Estimated by a model fitted to DFT

At the surrogate r2SCAN+rVV10 level, TiRu(100) (Pm-3m) on top of W(110) (Im-3m) shows a W_sep of 5.3 J/m2.
At the surrogate r2SCAN+rVV10 level, Ta5N6(0001) (P6_3/mcm) on top of HfO2(100) (P4_2/nmc) (remark: this method failed a lab check: work of separation) shows a W_sep of 2.43 J/m2.